Estimated by a model fitted to DFT

crystal & functional & remark & result \\
\hline
CrB-type TaB(001)/tetragonal Ba2ZnN2(101) stack & ML-estimated r²SCAN+rVV10 & this method failed a lab check: work of separation & interface separation energy 1.45 J/m2 \\
C15 MgCu2(111)/cubic CoSi2(111) stack & ML-estimated r²SCAN+rVV10 & - & interface separation energy 2.97 J/m2 \\
cubic Ti2C(100)/orthorhombic Ag3Sn(001) stack & ML-estimated r²SCAN+rVV10 & - & interface separation energy 2.31 J/m2 \\
tetragonal ZrSiSe(001)/cubic SrO(100) stack & ML-estimated r²SCAN+rVV10 & this method failed a lab check: work of separation & interface separation energy 0.58 J/m2 \\
hexagonal NbN(10-10)/β-TeO3(11-20) stack & ML-estimated r²SCAN+rVV10 & this method failed a lab check: work of separation & interface separation energy 2.88 J/m2 \\
hexagonal LaGa2(0001)/rhombohedral La4Ti3O12(0001) stack & ML-estimated r²SCAN+rVV10 & this method failed a lab check: work of separation & interface separation energy 1.33 J/m2 \\
cubic LaPb3(111)/cubic HfC(100) stack & ML-estimated r²SCAN+rVV10 & - & interface separation energy 1.3 J/m2 \\
MoSi2-type TaNi2(001)/tetragonal ZrSiSe(001) stack & ML-estimated r²SCAN+rVV10 & - & interface separation energy 1.71 J/m2 \\
Cmcm YGe(010) on Pm-3m CsBr(110) & ML-estimated r²SCAN+rVV10 & this method failed a lab check: work of separation & interface separation energy 0.48 J/m2 \\
orthorhombic CuTe(001)/antiperovskite Ti3AlN(110) stack & ML-estimated r²SCAN+rVV10 & - & interface separation energy 2.3 J/m2 \\
Cu(001) bonded to rock salt-type HfN(001) & ML-estimated r²SCAN+rVV10 & this method has passed no lab check, and failed one on pairs that react & work of interfacial separation per unit area 2.74 J/m2 \\
orthorhombic MgGeN2(010)/columbite CaNb2O6(100) stack & ML-estimated r²SCAN+rVV10 & - & interface separation energy 1.55 J/m2 \\
Fm-3m ZrN(100) on Cmcm BaPd(010) & ML-estimated r²SCAN+rVV10 & - & interface separation energy 0.81 J/m2 \\
cubic DyH2(111)/rhombohedral Bi2Te3(0001) stack & ML-estimated r²SCAN+rVV10 & this method failed a lab check: work of separation & interface separation energy 0.9 J/m2 \\
cubic Ti2C(110)/rhombohedral Ca2AsI(10-14) stack & ML-estimated r²SCAN+rVV10 & this method failed a lab check: work of separation & interface separation energy 1.4 J/m2 \\
I4/mmm MoSi2(110) on P63/mmc Nb2GaC(0001) & ML-estimated r²SCAN+rVV10 & - & interface separation energy 4.91 J/m2 \\
tetragonal HgCdTe2(001) [zincblende (100)]/cubic GeTe(100) stack & ML-estimated r²SCAN+rVV10 & - & interface separation energy 0.29 J/m2 \\
cubic PbTe(100)/trigonal Pr2O3(0001) stack & ML-estimated r²SCAN+rVV10 & - & interface separation energy 0.6 J/m2 \\
rhombohedral Pt3Te4(0001)/trigonal MgBe2N2(0001) stack & ML-estimated r²SCAN+rVV10 & this method failed a lab check: work of separation & interface separation energy 0.39 J/m2 \\
P6/mmm YSi2(10-11) on P6/mmm HfB2(0001) & ML-estimated r²SCAN+rVV10 & - & interface separation energy 3.86 J/m2 \\
hexagonal NiSb(10-10)/cubic LaN(100) stack & ML-estimated r²SCAN+rVV10 & this method failed a lab check: work of separation & interface separation energy 1.18 J/m2 \\
Fm-3m DyH2(110) on Fm-3m Pb(111) & ML-estimated r²SCAN+rVV10 & - & interface separation energy 0.92 J/m2 \\
Cu(111) bonded to baryte-type BaSO4(100) & ML-estimated r²SCAN+rVV10 & this method failed a lab check: a work of adhesion's change between two substrates & work of interfacial separation per unit area 0.52 J/m2 \\
rhombohedral LiPb(10-11)/hexagonal Nb3Se4(11-20) stack & ML-estimated r²SCAN+rVV10 & - & interface separation energy 0.9 J/m2 \\
Pm-3m CoAl(100) on Fm-3m CaSe(100) & ML-estimated r²SCAN+rVV10 & this method failed a lab check: work of separation & interface separation energy 2.09 J/m2 \\
cubic Ca(100)/hexagonal PtSb(10-10) stack & ML-estimated r²SCAN+rVV10 & - & interface separation energy 1.99 J/m2 \\
P63mc AlN(10-10) on Pnma SrCO3(001) & ML-estimated r²SCAN+rVV10 & - & interface separation energy 2.11 J/m2 \\
D03 LaMg3(110)/orthorhombic HfSi2(021) stack & ML-estimated r²SCAN+rVV10 & - & interface separation energy 2.48 J/m2 \\
Mg(0001) bonded to ζ-Fe2N-type Mo2C(110) & ML-estimated r²SCAN+rVV10 & this method has passed no lab check, and failed one on pairs that react & work of interfacial separation per unit area 2.94 J/m2 \\
Ti(0001) on MoB2(10−14) (rhombohedral MoB2 structure) & ML-estimated r²SCAN+rVV10 & this method has passed no lab check, and failed one on pairs that react & work of interfacial separation per unit area 5.36 J/m2 \\
trigonal Ti6O(10-10)/trigonal HfTe2(0001) stack & ML-estimated r²SCAN+rVV10 & - & interface separation energy 1.89 J/m2 \\
cubic Sc3InN(110)/tetragonal MnIr(110) stack & ML-estimated r²SCAN+rVV10 & - & interface separation energy 2.97 J/m2 \\